# Surrogate-model predictions for materials that may not exist (not first-principles results)

ML-r2SCAN+rVV10 shifted to the HSE06 gap run on Ca1 Cs1 P1 in #12 finished: refractive index at 589 nm = 2.62
ML-r2SCAN shifted to the HSE06 gap run on Ba3 La1 O6 Ru1 in #167 finished: refractive index at 589 nm = 2.16